Estimates, from a fitted model

Columns: ML-estimated highest phonon frequency ω_max [cm⁻¹]; ML-estimated Debye temperature [K]; ML-estimated melting temperature T_m [K]; ML-estimated linear expansion coefficient [10⁻⁶/K]
RbAgGa2 = 233 186 739 27
PbC2Br4O4 (P-1, #2) = 1622 149 519 27
K6AlSb3 = 317 171 989 32
Si0.4C0.6O2 = 1644 429 702 18
La3W(BrO2)3 = 759 282 1674 14
Tm0.95Ti0.05H1.96N0.02 (Fm-3m, #225) = 1241 378 1486 15
KBa2IO6 = 722 323 1734 18
PtSb2S7 = 388 233 918 14
HfMgP2 (Fm-3m, #225) = 360 391 2178 10
CdGa4As4Te = 271 275 1296 6.7
HC0.96Ir0.04S = 3021 226 488 26
I4/mcm CsCBrO = 1702 119 574 36
Rb0.15Cs0.85ZnCl3 = 337 152 622 32
CuGe2Br = 258 217 681 15
TlAgS5 = 462 171 669 20
Tb2Mn2Co2O13 = 824 424 1334 9
Gd3V5Zn2O19 = 914 391 1499 6.1
MgZnSi2As4 = 410 329 1303 5.6
Nb3Te5Cl7 = 347 184 841 23
K2Tl2O0.8Cl5.2 = 479 146 628 32
Ta3Zn2Fe3O14 (R-3m, #166) = 842 420 1701 6.3
Cl9Cs2La3S4 = 412 177 907 26
MgTaCBr3 = 661 204 1042 18
Sr2NiSi2O7 = 1033 491 1960 10
Zn0.2Mn2.8O4 = 668 493 1744 9
CSN = 2492 208 342 27
Rb2PdBr4 = 241 131 738 44
Tb6IrO12 = 697 385 2066 7.4
GaBiBr6 = 262 128 536 27
In4BiTe2Se = 148 154 848 19
CaIr0.3Hf0.7O3 = 782 428 2147 8
Nd2Zn2Fe2Sb2O11 = 701 428 1615 9